| Crystal | Symmetry | System | Theory | Remark | Result |
|---|---|---|---|---|---|
| GaAs1−xSbx (x = 0.8125)/Al0.6875Ga0.3125As0.5625Sb0.4375 heterojunction, pseudomorphic on GaSb(001) | - | - | ML-HSE06+SOC | this method failed a lab check | valence-band edge of GaAs0.1875Sb0.8125 above that of Al0.6875Ga0.3125As0.5625Sb0.4375 0.41 eV |
| Cu2CdSnTe4 | I-42m | Ni on Cd's site | ML-HSE06 | further charges may be stable | (-/0) thermodynamic transition level above the valence band edge 0.48 eV |
| Sc5Si2Se2 (010) | Cmce | - | an ML model of the study of adsorption in HSE06+D4 (starting from r²SCAN's structures) | - | HSE06+D4 adsorption energy of hydrogen -0.83 eV |
| CaLaMnNbO6 | P21 | - | ML-r²SCAN+U | - | average electron effective mass 6.0 m0 |
| LiZn2AlS4 | P-3m1 | - | ML-G0W0 with spin-orbit coupling | - | estimated band gap 3.51 eV |
| Al0.8125Ga0.1875As0.0625Sb0.9375/In0.4375Al0.5625As0.5625Sb0.4375 heterojunction, pseudomorphic on GaSb(001) | - | - | ML-HSE06+SOC | this method failed a lab check | conduction-band edge of In0.4375Al0.5625As0.5625Sb0.4375 above that of Al0.8125Ga0.1875As0.0625Sb0.9375 -0.50 eV |
| Mg30CdZnO32 | P4/mmm | - | ML-r²SCAN | without LO-TO splitting | ω_max(Γ) 642 1/cm |
| Hf in Ta at 650 K | - | - | ML-r²SCAN | - | free energy of solute segregation to grain boundaries -0.45 eV |
| MgTl2Te4 | I-4 | - | ML-r²SCAN | - | directionally averaged lattice thermal conductivity κ_l at 300 K for a monoisotopic composition (Peierls–Boltzmann equation, r2SCAN) 1.30 W/(m K) |
| Ga2HgSiTeS3 | Cm | - | ML-r²SCAN | - | directionally averaged lattice thermal conductivity κ_l at 300 K for a monoisotopic composition (Peierls–Boltzmann equation, r2SCAN) 1.42 W/(m K) |
| Ta3Al2Zn9Ga4 | Pmna | - | ML-r²SCAN | - | plasma frequency ω_p 4.00 eV |
| Sr3(BO3)As | P63/mmc | T = 300 K | ML-r²SCAN | - | lattice thermal conductivity without isotope scattering 2.95 W/(m K) |
| Sr3Ta2Nb4Al2Hg | Pm | - | ML-r²SCAN | - | plasma frequency ω_p 2.69 eV |
| LuCoSn (031) | Pnma | - | ML-r²SCAN | - | WF 3.94 eV |
| Nd2O2S | P63/mmc | - | ML-GW (G₀W₀@r²SCAN) | 4f levels left out | estimated band gap 4.43 eV |
| orthorhombic beta-LiAlO2 | - | one lithium and one aluminum atom with their lattice sites swapped, charge: 0 | ML-r²SCAN | - | swap energy ΔE_swap for two nearby atoms 2.10 eV |